Estimated by a model fitted to DFT

alpha-Al2O3 [R-3c], Mg on Al's site next to Ta on Al's site; surrogate HSE06 hybrid DFT; pairing energy (> 0 is attractive) for n-type limit, EF = Ec -0.73 eV
monoclinic ZrO2, defect pair of B substituting for Zr and a H interstitial defect (B_Zr–H_i); ML-estimated HSE06 hybrid DFT; pairing energy (> 0 is attractive) for EF = Ev + Eg/2 1.31 eV
2H-WS2, defect pair of Al substituting for W and a W vacancy (AlW–VW); ML-HSE06 hybrid DFT; pairing energy (> 0 is attractive) for Al_W⁻ + V_W⁰ ⇌ (Al_W–V_W)⁻ 1.03 eV
molybdenite (MoS2) [P63/mmc], defect pair of Ag substituting for Mo and Ta substituting for Mo (AgMo–TaMo); surrogate HSE06 hybrid DFT; pairing energy (> 0 is attractive) for Ag_Mo⁰ + Ta_Mo⁻ ⇌ (Ag_Mo–Ta_Mo)⁻ 0.12 eV
Te1 Zn1, defect pair of Al substituting for Zn and a Co interstitial defect (Al_Zn–Co_i); surrogate HSE06 hybrid DFT; pairing energy (> 0 is attractive) for p-type limit, EF = Ev -0.3 eV
tetragonal rutile SnO2, defect pair of Ge substituting for Sn and Si substituting for Sn (GeSn–SiSn); ML-estimated HSE06 hybrid DFT; pairing energy (> 0 is attractive) for Ge_Sn⁺ + Si_Sn⁺ ⇌ (Ge_Sn–Si_Sn)²⁺ 0.09 eV
4H-SiC, defect pair of P substituting for C and Sn substituting for Si (PC–SnSi); ML-HSE06 hybrid DFT; pairing energy (> 0 is attractive) for EF = Ev + Eg/2 -0.24 eV
wurtzite GaN [P63mc], F on N's site next to W on Ga's site; ML-predicted HSE06 hybrid DFT; pairing energy (> 0 is attractive) for F_N²⁺ + W_Ga²⁺ ⇌ (F_N–W_Ga)⁴⁺ -1.8 eV
CaF2 [Fm-3m], Mn on Ca's site next to P on F's site; ML-estimated HSE06 hybrid DFT; pairing energy (> 0 is attractive) for neutral pair from neutral constituents 1.89 eV
O1 Zn1, defect pair of Re substituting for Zn and Sn substituting for Zn (ReZn–SnZn); surrogate HSE06 hybrid DFT; pairing energy (> 0 is attractive) for Re_Zn⁺ + Sn_Zn⁺ + e⁻ ⇌ (Re_Zn–Sn_Zn)⁺ 0.28 eV
monoclinic HfO2 [P21/c], defect pair of a Be interstitial defect and a H interstitial defect (Be_i–H_i); ML-predicted HSE06 hybrid DFT; pairing energy (> 0 is attractive) for Be_i²⁺ + H_i⁻ ⇌ (Be_i–H_i)⁺ 1.48 eV
Al1 N1, defect pair of As substituting for N and Fe substituting for Al (AsN–FeAl); ML-estimated HSE06 hybrid DFT; pairing energy (> 0 is attractive) for As_N⁰ + Fe_Al⁻ ⇌ (As_N–Fe_Al)⁻ 0.52 eV
2H-WSe2, defect pair of Ge substituting for W and N substituting for Se (GeW–NSe); surrogate HSE06 hybrid DFT; pairing energy (> 0 is attractive) for p-type limit, EF = Ev -0.05 eV
cubic Y2O3 [Ia-3], Zn on Y's site next to a vacancy of O; estimated HSE06 hybrid DFT; pairing energy (> 0 is attractive) for n-type limit, EF = Ec 0.72 eV
zinc-blende ZnS [F-43m], Se on S's site next to interstitial H; ML-predicted HSE06 hybrid DFT; pairing energy (> 0 is attractive) for p-type limit, EF = Ev 0.06 eV
ordered Hf0.5Zr0.5O2 [Pc], defect pair of Mg substituting for Hf and a Hf interstitial (Mg_Hf–Hf_i), chemically ordered alloy; ML-estimated HSE06 hybrid DFT; pairing energy (> 0 is attractive) for Mg_Hf²⁻ + Hf_i²⁺ ⇌ (Mg_Hf–Hf_i)⁰ 1.48 eV
alpha-quartz SiO2 [P3221], defect pair of P substituting for O and Sn substituting for Si (PO–SnSi); ML-estimated HSE06 hybrid DFT; pairing energy (> 0 is attractive) for P_O⁻ + Sn_Si⁰ ⇌ (P_O–Sn_Si)⁻ 1.36 eV
zinc-blende GaAs [F-43m], Cu on Ga's site next to interstitial O; ML-estimated HSE06 hybrid DFT; pairing energy (> 0 is attractive) for neutral pair from neutral constituents 0.25 eV
C [Fd-3m], In on C's site next to interstitial K; ML-estimated HSE06 hybrid DFT; pairing energy (> 0 is attractive) for In_C⁻ + K_i⁺ ⇌ (In_C–K_i)⁰ 1.41 eV
hexagonal GeO2, defect pair of Te substituting for O and a H interstitial defect (Te_O–H_i); estimated HSE06 hybrid DFT; pairing energy (> 0 is attractive) for Te_O³⁺ + H_i⁺ ⇌ (Te_O–H_i)⁴⁺ -0.94 eV
zircon-type HfSiO4, defect pair of Se substituting for O and a Mn interstitial defect (Se_O–Mn_i); surrogate HSE06 hybrid DFT; pairing energy (> 0 is attractive) for Se_O⁰ + Mn_i²⁺ ⇌ (Se_O–Mn_i)²⁺ 0.56 eV
zinc blende BN, defect pair of I substituting for N and Sb substituting for B (IN–SbB); estimated HSE06 hybrid DFT; pairing energy (> 0 is attractive) for neutral pair from neutral constituents 2.59 eV
Si, defect pair of a Fe interstitial defect and a Si interstitial (Fe_i–Si_i); surrogate HSE06 hybrid DFT; pairing energy (> 0 is attractive) for Fe_i⁰ + Si_i⁻ ⇌ (Fe_i–Si_i)⁻ 1.55 eV
wurtzite BeO [P63mc], Br on O's site next to N on O's site; ML-HSE06 hybrid DFT; pairing energy (> 0 is attractive) for neutral pair from neutral constituents 6.37 eV